CaHfNiO4 in Imm2, No. 44 was studied in ML-r2SCAN+U, where its K0 equals 138 GPa.